Approximate values from a learned model for possibly hypothetical materials (not calculations).

[ML-r²SCAN] mullite-type Bi2Al4O9: electronic permittivity by r2SCAN = 4.0
[ML-DFT-LDA] La3Mn6InIr2 [P-3m1, #164]: energy of formation = -0.1 eV/atom
[ML-r2SCAN+rVV10] Ir(001) on Al-terminated 211 MAX-structured Ti2AlC(0001) (remark: this method failed a lab check): work of separation = 5.5 J/m²
[ML-HSE] Ba2Te3 [P-1]: electronic permittivity = 7.0
[an ML model of a learned potential] amorphous silicon strontium oxide (Si0.94Sr0.06O1.94): density = 2.3 g/cm³
[ML-r2SCAN+rVV10] amorphous tin indium tungsten oxide (In/(Sn+In+W) = 0.35, W/(Sn+In+W) = 0.07) (remark: a learned potential made the glass): density = 6.7 g/cm³
[ML-r2SCAN+rVV10] cubic Li3Sb(110) covered by cubic YSb(100), coincidence cell 3 (remark: this method failed a lab check): work of separation = 0.8 J/m²
[ML-r²SCAN] Sc4Pt3Zn [I4/mmm], (001) surface: work function = 3.9 eV